# Neural-network predictions for materials that may not exist

With ML-r2SCAN+U+rVV10, we obtain for NiCo3O8 [Cmc2_1] an estimated band gap of 1.01 eV. Calculations on cubic LaMg(100) on top of rhombohedral KNdS2(10-14) with ML-r2SCAN+rVV10 with HSE06 band edges (remark: this method failed a lab check; 4f levels left out) yield an electron barrier of 0.21 eV. With ML-r2SCAN, we obtain for NaMnO4 [P21/c] an energy of formation of -1.50 eV per atom. With ML-r2SCAN+rVV10 with HSE06 band edges, we obtain for cobalt(0001) bonded to aluminum nitride (10−10) an electron barrier of 3.05 eV. With ML-r2SCAN with HSE06 band edges, we obtain for Cu on Ca's site in CaCu2O4 [I41/a] (remark: further charges may be stable) a transition level above valence band (0/-1) of 1.93 eV. Calculations on Zn4Ta2O9 [P-3c1] with ML-r2SCAN+rVV10 yield a hole mass of 1.93 m_e. With ML-r2SCAN+rVV10, we obtain for rhenium(0001) bonded to potassium bromide (110) (remark: this method failed a lab check) a work of separation of 0.55 J/m². With ML-r2SCAN, we obtain for the titanium aluminide/diamond(110) contact an interface energy of 2.66 J/m². Calculations on RaBeAl(GaO3)2F [P-1] with ML-r2SCAN (remark: without LO-TO splitting) yield a top optical phonon of 949 cm⁻¹. Calculations on Sr3Al5 [P6_3/mmc] with ML-r2SCAN yield a bulk modulus of 42.7 GPa. Calculations on orthorhombic lanthanum lutetium oxide (100)/rhombohedral cadmium cyanamide (01-12) with ML-r2SCAN+rVV10 (remark: this method failed a lab check) yield a work of separation of 1.18 J/m². Calculations on Ag2Al2ZrO6 [C2/m] with ML-HSE06 yield an electronic permittivity of 3.87. With ML-RPBE, we obtain for the (31-1) surface of K2Li2PdO4 [C2/m] an adsorption energy of H by RPBE of -1.45 eV. With ML-r2SCAN+rVV10, we obtain for Ag2ZrBr6 [R-3] a hole mass of 2.13 m_e. With ML-r2SCAN, we obtain for amorphous Nb55Fe36Y9 oxide (remark: a learned potential made the glass) a static dielectric constant of 21.2. With ML-PBEsol, we obtain for the (010) surface of TiCrCu3 [Cmcm] a surface energy of 2.15 J/m².